Approximate values from a learned model for known or invented materials (not simulated directly)

Calculations on Gd2Mg3Mn2GeO12 (C2/m) with ML-r²SCAN yield a bulk modulus B0 of 180 GPa.
With ML-r²SCAN+rVV10, we obtain for V₂O₅(001) covered by Bi(0001) (remark: this method failed a lab check) a work of separation of 0.49 J m⁻².
Calculations on the ReZr–a-Al₂O₃ interface, with 7 O/nm² at the interface with ML-r²SCAN (remark: a learned potential made the glass; this method failed a lab check) yield an effective work function of 3.79 eV.
Calculations on the Va_O⁰ defect in BaNi₂(PO₄)₂ (R3̄) (O-rich chemical potentials) with ML-r²SCAN+U yield a formation energy of 4.88 eV.
Calculations on BeHfTe (P6₃/mmc) with ML-r²SCAN+rVV10 yield an E_form of -0.39 eV atom⁻¹.
With ML-r²SCAN+rVV10, we obtain for amorphous Sn53Mg28Ti19 oxide (remark: a learned potential made the glass) a formation energy per atom of -2.35 eV atom⁻¹.
Calculations on a single As ↔ Si site swap in Si₂InAs (I4̄2d) (charge: 0) with ML-r²SCAN yield a formation energy of a pair of neighbouring anti-site defects of 0.87 eV.
With ML-r²SCAN, quasi-harmonic to first order, we obtain for Ir₂Zn₃Sn₅ (P4̄m2) a direction-averaged linear expansion coefficient αL(300 K) computed with the r2SCAN functional of 13.0 ppm/°C.
Calculations on Mn₂Ni₅Sn (Pbam) with ML-r²SCAN yield a plasma frequency of 4.06 eV.
With ML-r²SCAN+rVV10, we obtain for Ba2SrAl6Se12 (P4/mmm) a me* of 0.44 m₀.
Calculations on amorphous Nb71Ta29 oxide with ML-r²SCAN+rVV10 (remark: a learned potential made the glass) yield a formation energy per atom of -2.89 eV atom⁻¹.
Calculations on the Be_B defect in BaAl(BO₃)F₂ (P6̄2c) with ML-HSE (remark: further charges may be stable) yield a (-/0) defect level above the top of the valence band of 1.44 eV.
With an ML model of the study of a defect (r²SCAN, against HSE06's band edges, with one trapped carrier's self-interaction removed), we obtain for the As_Se defect in La₃GaSe₆ (Cmc2₁) (remark: further charges may be stable) an E_form (mid-gap Fermi level, growth conditions favoring the defect) of 1.02 eV.
With an ML model of a dielectric-dependent hybrid with spin–orbit coupling, we obtain for the BaHf₀.₇₅Ti₀.₂₅O₃–La₀.₅Y₀.₅LuO₃ heterointerface, strained to SrTiO₃ (001) (remark: this method failed a lab check) a valence band offset ΔEv (positive if lower in La₀.₅Y₀.₅LuO₃) of -0.78 eV.
With ML-r²SCAN with HSE06's shift, we obtain for Al₀.₈₃B₀.₁₇O₁.₅ glass (remark: a learned potential made the glass; this method failed a lab check) a predicted Eg (Tauc) of 5.87 eV.
Calculations on Pt3Sn(111) on SnO(001) (litharge structure) with ML-r²SCAN+rVV10 with HSE06 band edges yield an n-type Schottky barrier height of -0.18 eV.
Calculations on CsLa₂STe₂ (P4/mmm) with ML-GGA-PBEsol yield an elastic shear modulus of 21.0 GPa.
Calculations on the β-AlGaO₃–β-In₂O₃ heterointerface, strained to β-Ga₂O₃ (001) with an ML model of a dielectric-dependent hybrid with spin–orbit coupling (remark: this method failed a lab check) yield a conduction band offset ΔEc (positive if lower in β-AlGaO₃) of -2.11 eV.
With ML-HSE, we obtain for the Ti_Hf defect in Y₂Hf₂O₅Se₂ (I4/mmm) (remark: further charges may be stable) a (0/+) defect level above the top of the valence band of 0.01 eV.
Calculations on the In_Cd defect in CdSnSbP (Cc) with an ML model of the study of a defect (r²SCAN+rVV10, against HSE06's band edges) (remark: further charges may be stable) yield an E_form (mid-gap Fermi level, growth conditions favoring the defect) of 0.18 eV.
With ML-r²SCAN, we obtain for the Fe₃Co₃Si₂(010) surface (Pmmm) a work function Φ of 4.76 eV.
With ML-GGA-PBEsol, we obtain for the (10-11) surface of AlGeCN (P3m1) a surface energy per unit area of 2.77 J m⁻².
Calculations on Al₀.₆₂Ge₀.₃Zr₀.₀₈O₁.₆₉ glass with ML-r²SCAN with HSE06's shift (remark: a learned potential made the glass; this method failed a lab check) yield a predicted Eg (Tauc) of 5.00 eV.
With ML-r²SCAN+U, we obtain for GaVO₄ (I4/mcm) a me* of 2.38 m₀.
Calculations on LaFeCu (Imma) with ML-r²SCAN yield a plasma frequency of 2.67 eV.
With ML-r²SCAN+rVV10 with HSE06 band edges, we obtain for CdF₂(110) covered by Ni(001) an n-type Schottky barrier height of 0.55 eV.
With ML-r²SCAN+rVV10, we obtain for B-Si-C-H glass (14 at.% Si, 11 at.% C and 7 at.% H, balance B, 1.872 g/cc) (remark: a learned potential made the glass) a Young modulus of 152 GPa.
With ML-r²SCAN with HSE06 band edges, we obtain for Si(111) contacted by BaSi₆ (remark: this method failed a lab check) an n-type Schottky barrier height of 0.66 eV.
With ML-HSE06, on the structure from r²SCAN, we obtain for NbO₂F (P2₁/c) a HSE06 electronic dielectric constant of 3.84.
With ML-r²SCAN with HSE06 band edges, we obtain for Si(110) contacted by ScNi₂ (remark: this method failed a lab check) an n-type Schottky barrier height of 0.41 eV.
Calculations on Ta₀.₇₈Mo₀.₂₂ glass (1.823 g/cc) with ML-r²SCAN+rVV10 (remark: a learned potential made the glass) yield a formation energy per atom of 0.24 eV atom⁻¹.
Calculations on Tm on Mg's site in MgAl2SiN4 (I-42m) (in the growth that favours it most) with ML-r²SCAN with HSE06 band edges (remark: further charges may be stable) yield a defect formation energy E^f for a mid-gap Fermi level of 0.43 eV.